Surrogate-model predictions

the Nb (110)/TaN-terminated Ta2N (11−21) interface was studied in ML-estimated r2SCAN+rVV10 (remark: this method has passed no lab check, and failed one on pairs that react), where its W_sep equals 4.24 J/m^2.

Within ML-estimated r2SCAN+rVV10, an orthorhombic YF3 (010)/cubic SrN2O6 (110) junction is found to have a W_sep of 0.44 J/m^2.

Within ML-estimated r2SCAN+rVV10, a cubic NaCl (100)/double perovskite Ca3WO6 (001) junction is found to have a W_sep of 0.99 J/m^2.

Within ML-estimated r2SCAN+rVV10, an A15 Nb3Au (111)/cubic GeTe (111) junction (remark: this method failed a lab check: work of separation) is found to have a W_sep of 2.44 J/m^2.

Pm-3m YbIn(110) on Cmcm ZrGe2(001) was studied in ML-estimated r2SCAN+rVV10, where its W_sep equals 2.06 J/m^2.

Within ML-estimated r2SCAN+rVV10, a monoclinic Sr2Ru3O10 (10-1)/orthorhombic Sb2S3 (100) junction (remark: this method failed a lab check: work of separation) is found to have a W_sep of 0.51 J/m^2.

the CuAu (101)/LaGaO3 (100) interface was studied in ML-estimated r2SCAN+rVV10 (remark: this method failed a lab check: a work of adhesion's change between two substrates), where its W_sep equals 1.01 J/m^2.

Within ML-estimated r2SCAN+rVV10, a rhombohedral double perovskite Ba2BiSbO6 (01-12)/orthorhombic ZnCl2 (010) junction is found to have a W_sep of 1.37 J/m^2.

a cubic LuRh2 (110)/hexagonal NiAs (10-10) junction was studied in ML-estimated r2SCAN+rVV10, where its W_sep equals 3.09 J/m^2.

I-43d Y2C3(100) on Fm-3m YP(100) was studied in ML-estimated r2SCAN+rVV10, where its W_sep equals 1.38 J/m^2.

a rhombohedral Ca2PI (0001)/trigonal Tm2O2S (0001) junction was studied in ML-estimated r2SCAN+rVV10, where its W_sep equals 0.18 J/m^2.

a hexagonal ScTe (10-10)/CaFe2O4-type SrY2O4 (100) junction was studied in ML-estimated r2SCAN+rVV10 (remark: this method failed a lab check: work of separation), where its W_sep equals 0.47 J/m^2.

the La (111)/Sc2Si2O7 (110) interface was studied in ML-estimated r2SCAN+rVV10 (remark: this method failed a lab check: a work of adhesion's change between two substrates), where its W_sep equals 1.25 J/m^2.

the Ir (111)/MgTiO3 (10−14) interface was studied in ML-estimated r2SCAN+rVV10 (remark: this method failed a lab check: a work of adhesion's change between two substrates), where its W_sep equals 1.24 J/m^2.

Within ML-estimated r2SCAN+rVV10, a L12 VRh3 (110)/monoclinic InTaO4 (010) junction (remark: this method failed a lab check: work of separation) is found to have a W_sep of 2.55 J/m^2.

a rhombohedral NiS (11-20)/TiAl3-type NbGa3 (101) junction was studied in ML-estimated r2SCAN+rVV10, where its W_sep equals 1.74 J/m^2.

Within ML-estimated r2SCAN+rVV10, P-6m2 WN(0001) on Pm-3m ErMg(110) is found to have a W_sep of 4.88 J/m^2.

P63/mmc Ti(0001) on F-43m InP(110) was studied in ML-estimated r2SCAN+rVV10 (remark: this method failed a lab check: work of separation), where its W_sep equals 2.84 J/m^2.

a face-centered cubic Pt (110)/loellingite FeAs2 (010) junction was studied in ML-estimated r2SCAN+rVV10 (remark: this method failed a lab check: work of separation), where its W_sep equals 2.82 J/m^2.

Within ML-estimated r2SCAN+rVV10, a hexagonal TaSi2 (0001)/hexagonal close-packed Lu (0001) junction is found to have a W_sep of 3.52 J/m^2.

a tetragonal YB4 (100)/α-BaCu2Se2 (101) junction was studied in ML-estimated r2SCAN+rVV10 (remark: this method failed a lab check: work of separation), where its W_sep equals 2.26 J/m^2.

a B1 KF (100)/cubic BaS (100) junction was studied in ML-estimated r2SCAN+rVV10, where its W_sep equals 0.37 J/m^2.

Within ML-estimated r2SCAN+rVV10, a rhombohedral Y2C (0001)/hexagonal YGa2 (10-11) junction is found to have a W_sep of 2.14 J/m^2.

a tetragonal Hf5Te4 (110)/CuAu-type NbIr (101) junction was studied in ML-estimated r2SCAN+rVV10, where its W_sep equals 2.04 J/m^2.